formula, space group, method, remark, result
MnZr4P6O24, Pm, ML-r2SCAN+U and HSE06, -, ε(0) 8.4
Ba0.5Sr0.5TiO3/AgSbO3 on PbSn0.5Ti0.5O3(001), -, an ML model of a dielectric-dependent hybrid with spin–orbit coupling, this method failed a lab check, conduction band offset ΔEc (positive if lower in the first layer) -1.93 eV